Neural-network predictions (not calculations)

[ML-r2SCAN+rVV10 with HSE06 band edges] P-4m2 HgCdTe2(100) [zincblende (110)] on C2/m ZnV2O6(10-1): valence offset (film less substrate) = 2.80 eV
[ML-HSE06] K3VSe4 (110) surface (space group I-43m), from the bulk band edges: ionization energy = 4.51 eV
[ML-r²SCAN] Nb8Au (space group Fmmm): shear modulus = 48.1 GPa
[ML-r2SCAN+U] Co3P5F (space group P2/m): estimated band gap = 0.00 eV
[ML-r²SCAN] Ir6InSi (space group P4/mmm): bulk modulus = 299 GPa
[ML-r2SCAN with HSE06 band edges] SrHfN2 (space group R-3m), Nb dopant on a Hf site (NbHf) (remark: further charges may be stable): transition level above valence band (+1/0) = 1.19 eV
[ML-r²SCAN] HfTiMn2B8 (space group P2/m): shear modulus = 212 GPa
[ML-HSE06] TaV2O6N (space group Pa-3), (100) surface, from the bulk band edges: ionization energy = 8.98 eV
[ML-r²SCAN] Th6MnTl2 (space group P-62m): estimated band gap = 0.00 eV
[ML-r2SCAN with hybrid band edges] Al0.8Sc0.2O1.5 in contact with 1L-MoSe2 (remark: a learned potential made the glass; this method failed a lab check): electron barrier = 1.99 eV
[ML-r2SCAN+rVV10 with HSE06 band edges] Pm-3m Ni3Si(100) on Pmn21 Ag3PS4(010) (remark: this method failed a lab check): electron barrier = 1.27 eV
[ML-r2SCAN+rVV10] P-6m2 NbN(10-10) on Pm-3m Rb3AuO(110) (remark: this method failed a lab check): work of separation = 0.64 J/m²
[ML-r2SCAN+rVV10] film of RbF (100) (Fm-3m) on BaTe2 (101) (I4/mcm) (remark: this method failed a lab check): work of separation = 0.37 J/m²
[ML-r2SCAN+rVV10] Cs8HgIn10 (space group P4/nnc): shear modulus = 7.2 GPa
[ML-HSE06] Cs2Li7CoMo2O12 (space group F-43m) (remark: without LO-TO splitting): highest zone-center phonon = 900 cm⁻¹
[ML-r2SCAN+rVV10] Tl3PbBi (211) surface (space group P4_2/mmc): surface energy = 0.46 J/m²
[ML-r2SCAN+rVV10 with HSE06 band edges] TiH2 (101) (I4/mmm) contact on AlO2H (100) (Pnma) (remark: this method failed a lab check): electron barrier = 3.18 eV
[ML-r²SCAN] ZnAl4 (21-31) surface (space group R-3m): work function = 4.10 eV
[ML-r²SCAN] BRh2Zn (space group P4/mmm): bulk modulus = 229 GPa
[an ML model of a dielectric-dependent hybrid + SOC] PbSnO3–LaLuO3 heterointerface, (001) orientation, at the in-plane lattice constant of Ba0.5Sr0.5TiO3 (remark: this method failed a lab check): electron barrier from the first layer into the second = 3.46 eV
[ML-r2SCAN with HSE06 band edges] CdS (000-1) covered by ZrNi (remark: this method failed a lab check): electron barrier = 0.29 eV
[ML-r2SCAN with HSE06 band edges] Ba3TiO5 (space group Amm2), Ba monovacancy (VBa) (remark: further charges may be stable): transition level above valence band (+1/0) = 0.56 eV
[ML-HSE06] CsKReS4 (space group P2_1/m): estimated band gap = 0.41 eV
[ML-r2SCAN+rVV10] NaGaAs (space group C2/m), neutral As vacancy, As-rich: formation energy = 2.66 eV
[ML-HSE06 on a learned potential's paths] Ba2HgSb2 (space group Ibam), Sb interstitial migration, path: the easiest: migration barrier = 0.47 eV
[ML-r2SCAN+rVV10] Rb2ZnSnSe4 (space group I-42m): electron effective mass = 0.42 electron masses
[ML-r²SCAN] Mg4IrPtSi2 (space group P-6m2): bulk modulus = 115 GPa
[ML-r²SCAN] non-crystalline Hf–Nb–O (16 at.% Hf, 14.8 at.% Nb and 69.1 at.% O) (remark: a learned potential made the glass): static dielectric constant = 20.2
[ML-r²SCAN] Mg3Ga6Al (010) surface (space group Immm): surface energy = 0.68 J/m²
[ML-LDA] Hf2BeNb7C3 (012) surface (space group P1): work function = 4.05 eV
[ML-HSE06] CSbN3 (space group I2_12_12_1): electronic permittivity = 4.58
[ML-HSE06] Li16Nb7NiAg8O28 (space group P1): estimated band gap = 0.91 eV